Estimated by a model fitted to DFT

When the Y5Si3(10-10) [P63/mcm]/Ti3O(10-11) [P-31c] interface is calculated with ML-predicted r2SCAN+rVV10, the W_sep is 3.06 J m-2.
We ran ML-predicted r2SCAN+rVV10 on the YAg(100) [Pm-3m]/GaS(0001) [P63/mmc] interface (remark: this method failed a lab check: work of separation) and found that its W_sep is 1.13 J m-2.
We ran ML-predicted r2SCAN+rVV10 on Pnma PdSi(101) on I41md NbP(001) and found that its W_sep is 3.71 J m-2.
When the KCl(110) [Fm-3m]/Th3P4(110) [I-43d] interface is calculated with ML-predicted r2SCAN+rVV10, the W_sep is 0.55 J m-2.
When the TiPtGe(110) [F-43m]/LaCuOSe(100) [P4/nmm] interface is calculated with ML-predicted r2SCAN+rVV10, the W_sep is 1.66 J m-2.
We ran ML-predicted r2SCAN+rVV10 on the VNi3(112) [I4/mmm]/TmAu(111) [Pm-3m] interface and found that its W_sep is 3.28 J m-2.
When the MgF2(110) [P42/mnm]/KInTe2(211) [I4/mcm] interface is calculated with ML-predicted r2SCAN+rVV10, the W_sep is 0.48 J m-2.
When the Ta3AlC2(0001) [P63/mmc]/AgScO2(0001) [R-3m] interface is calculated with ML-predicted r2SCAN+rVV10 (remark: this method failed a lab check: work of separation), the W_sep is 2.53 J m-2.
We ran ML-predicted r2SCAN+rVV10 on a Cr(110)/Hf-terminated HfB2(0001) stack (remark: this method has passed no lab check, and failed one on pairs that react) and found that its W_sep is 4.96 J m-2.
When the ZnAs(001) [Pbca]/BaMoO4(101) [I41/a] interface is calculated with ML-predicted r2SCAN+rVV10, the W_sep is 0.47 J m-2.
When the CdF2(110) [Fm-3m]/BeTe(110) [F-43m] interface is calculated with ML-predicted r2SCAN+rVV10, the W_sep is 1.69 J m-2.
When the Ge(100) [Fd-3m]/SrZrO3(100) [Pm-3m] interface is calculated with ML-predicted r2SCAN+rVV10, the W_sep is 1.79 J m-2.
We ran ML-predicted r2SCAN+rVV10 on the SnSb2Te4(0001) [R-3m]/AgScO2(0001) [R-3m] interface and found that its W_sep is 1.04 J m-2.
We ran ML-predicted r2SCAN+rVV10 on the Rb2PbCl6(110) [Fm-3m]/MgWO4(110) [P2/c] interface and found that its W_sep is 0.36 J m-2.
We ran ML-predicted r2SCAN+rVV10 on the Ta2Te3(20-1) [C2/m]/YSi2(11-20) [P6/mmm] interface and found that its W_sep is 0.53 J m-2.
We ran ML-predicted r2SCAN+rVV10 on a Pb(001)/PtCoO2(01−12) stack (remark: this method has passed no lab check, and failed one on pairs that react) and found that its W_sep is 1.34 J m-2.
We ran ML-predicted r2SCAN+rVV10 on the Pt(100) [Fm-3m]/BeO(0001)B [P63mc] interface (remark: this method failed a lab check: work of separation) and found that its W_sep is 1.19 J m-2.
We ran ML-predicted r2SCAN+rVV10 on the Pt(111) [Fm-3m]/ZrIr3(110) [Pm-3m] interface and found that its W_sep is 4.72 J m-2.
We ran ML-predicted r2SCAN+rVV10 on a Re(0001)/BeO(10−10) stack (remark: this method failed a lab check: a work of adhesion's change between two substrates) and found that its W_sep is 0.89 J m-2.
When the Ta2Te3(20-1) [C2/m]/Nb3Si2(100) [P4/mbm] interface is calculated with ML-predicted r2SCAN+rVV10, the W_sep is 1.73 J m-2.
When the Pt2Ge(10-10) [P-62m]/Sr(0001) [P63/mmc] interface is calculated with ML-predicted r2SCAN+rVV10, the W_sep is 2.62 J m-2.
We ran ML-predicted r2SCAN+rVV10 on the Pd4Se(001) [P-421c]/YH2(110) [Fm-3m] interface and found that its W_sep is 3.19 J m-2.
When the ScGe(111) [Cmcm]/YBO3(100) [Cmcm] interface is calculated with ML-predicted r2SCAN+rVV10 (remark: this method failed a lab check: work of separation), the W_sep is 1.45 J m-2.
When the KH(100) [Fm-3m]/In4Se3(010) [Pnnm] interface is calculated with ML-predicted r2SCAN+rVV10, the W_sep is 0.3 J m-2.
We ran ML-predicted r2SCAN+rVV10 on the Ti2AlN(0001) [P63/mmc]/PrH2(111) [Fm-3m] interface and found that its W_sep is 2.42 J m-2.
When P42/mnm MoO2(100) on R-3 La4Ti3O12(01-12) is calculated with ML-predicted r2SCAN+rVV10 (remark: this method failed a lab check: work of separation), the W_sep is 1.01 J m-2.
When Fd-3m LaRh2(100) on P21/c Pd7Se2(001) is calculated with ML-predicted r2SCAN+rVV10, the W_sep is 3.63 J m-2.
We ran ML-predicted r2SCAN+rVV10 on the TbMg(110) [Pm-3m]/Ag(100) [Fm-3m] interface and found that its W_sep is 2.23 J m-2.
We ran ML-predicted r2SCAN+rVV10 on the Pr2O3(0001) [P-3m1]/La2Pd2O5(100) [P42/m] interface and found that its W_sep is 1.32 J m-2.
When the Mo3Si(100) [Pm-3n]/TiN(100) [Fm-3m] interface is calculated with ML-predicted r2SCAN+rVV10, the W_sep is 2.36 J m-2.
We ran ML-predicted r2SCAN+rVV10 on the Zr3Te(110) [I-4]/LaLuO3(100) [Pnma] interface (remark: this method failed a lab check: work of separation) and found that its W_sep is 2.07 J m-2.
We ran ML-predicted r2SCAN+rVV10 on Pm-3m BaMoO3(100) on Pm-3m ThTe(111) and found that its W_sep is 2.67 J m-2.